These notes report only estimates from a machine-learned model of what the named methods would give, not calculations or measurements. Some random noise has been added.

Property: binding energy E$_{b}$ for neutral pair from neutral constituents (isolated defects minus complex); system: a pair made of the Au interstitial and a La atom occupying a B lattice site in zinc blende boron nitride; estimated HSE06 hybrid DFT value: 0.7 eV.
Estimated HSE06 hybrid DFT | interstitial Au next to interstitial Pt in cubic Y2O3 (Ia-3) | binding energy (positive if they attract) (between neutral defects) | 3.7 eV
We report the estimated HSE06 hybrid DFT binding energy Eb (neutral defects, isolated defects minus complex) for Al on Y's site next to vanadium on Y's site in cubic Y2O3 (Ia-3) as 0.9 eV.
For a complex of interstitial N and Ta incorporated on the In sublattice in ZB InP, the complex binding energy (energy released on pairing) for neutral defects expected from estimated HSE06 hybrid DFT is 2.8 eV.
Going by estimated HSE06 hybrid DFT, the complex binding energy (neutral pair from neutral constituents, positive = bound) for S on O's site next to interstitial Mo in monoclinic HfO2 (P21/c) should be about 0.7 eV.
If estimated HSE06 hybrid DFT is used for As on Te's site next to interstitial Zr in ZnTe (F-43m), the resulting binding energy E_b (neutral pair from neutral constituents, positive if bound) is 2.5 eV.
Applied to the (H_i–Mo_i) defect complex in zinc-blende gallium phosphide, estimated HSE06 hybrid DFT gives the complex binding energy for neutral defects (positive if bound) as 1.9 eV.
Estimated pairing energy for neutral defects (positive if bound) for a vacancy of W next to interstitial Pd in 2H-WSe2 (P63/mmc) (estimated HSE06 hybrid DFT): about 3.3 eV.
Our estimated HSE06 hybrid DFT estimate of the binding energy (positive = bound) for neutral defects for a Mn–Ti defect pair (Mn(Ti)–Tiᵢ) in anatase TiO₂ is about 4.0 eV.
Turning to the nearest-neighbour configuration of substitutional C on the Mo site and Na at a site normally held by Te in 1L-MoTe<sub>2</sub>, the estimated HSE06 hybrid DFT binding energy (cost of moving the two defects far apart, all species neutral) amounts to 1.8 eV.
The estimated HSE06 hybrid DFT result for the binding energy Eb (energy cost of separating the pair) for neutral pair from neutral constituents of the lanthanum-titanium pair (LaIn–TiGa) in InGaZnO4 (P2/m, no. 10, ordered mixed crystal) is 0.6 eV.
Within the estimated HSE06 hybrid DFT approximation, the complex binding energy for neutral defects (isolated defects minus complex) for As on N's site next to Si on B's site in BN (F-43m) takes the value -0.4 eV.
As for Mg on Sn's site next to Ti on Sn's site in rutile SnO2 (P42/mnm), the pair binding energy (energy released on pairing) for neutral pair from neutral constituents with estimated HSE06 hybrid DFT comes out at about 0.8 eV.
